Rough figures, taken from calculations and perturbed at random.

System: substitutional As on Si site 1 (4 Si neighbors) in layer 3 of the a-Ti₀.₅₀(Si,Ge)0.50/Si₀.₅Ge₀.₅ contact (sample 23); functional: approximate r2SCAN (Ansatz, on VASP's structure); segregation energy from the bulk: about -0.62 eV.
The value we adopt for the approximate r2SCAN (VASP, unrelaxed) segregation energy from the bulk of P in a void on the film side of the a-Ti₀.₅₀(Si,Ge)0.50/Si₀.₅Ge₀.₅ interface (sample 14, site 1, coordinated by 1 Ti, 2 Ge and 4 Si) is about 2.44 eV.
In this work, the segregation energy from the bulk for Al for Si in the film (site 4, with 6 Ti and 1 Si as neighbours) at a contact of amorphous Ti0.50Si0.50 on Si, sample 6 at the approximate r2SCAN (VASP, unrelaxed) level is -0.6 eV.
Going by approximate r2SCAN (Ansatz, on VASP's structure), the segregation energy from the bulk for Sn in a void of the film (site 1, with 1 Ti and 8 Si as neighbours) at a contact of amorphous Ti0.50Si0.50 on Si, sample 1 should be 0.0 eV.
For sample 3 of the Ge/amorphous Ti₀.₅₀Ge₀.₅₀ junction with Ge replaced by B at site 5 of the film (neighbour shell of 5 Ti and 3 Ge), the segregation energy from the bulk at the approximate r2SCAN (VASP, unrelaxed, k points: 2) level of theory is -0.45 eV.
For a-Ti₀.₅₀Si₀.₅₀/Si contact sample 1 with interstitial S in the film (site 2, neighbors: 1 Ti, 4 Si), approximate r2SCAN (VASP, relaxed) gives the segregation energy from the bulk as -2.6 eV.
The short answer is that the approximate r2SCAN (VASP, relaxed) segregation energy from the bulk for P for Si in plane 5 (site 1, with 1 Ge and 3 Si as neighbours) at a contact of amorphous Ti0.62(Si,Ge)0.38 on Si0.5Ge0.5, sample 3 is about -0.5 eV.
In the approximate r2SCAN (VASP, relaxed) description of S for Si in the film (site 5, with 6 Ti and 2 Si as neighbours) at a contact of amorphous Ti0.50Si0.50 on Si, wide sample 4, the segregation energy from the bulk is -2.34 eV.
The approximate HSE06 with spin–orbit coupling functional places the segregation energy from the bulk for silicon contacted by amorphous Pt₀.₅₀Si₀.₅₀ (sample 3) with Sb in place of Si at site 1 of plane 4 (4 neighboring Si atoms) at -0.72 eV.
Checked the approximate r2SCAN (Ansatz, unrelaxed) segregation energy from the bulk for silicon contacted by amorphous Ti₀.₃₃Si₀.₆₇ (sample 2) with Al in place of Si at site 1 of plane 2 (4 neighboring Si atoms) and got about 0.2 eV.
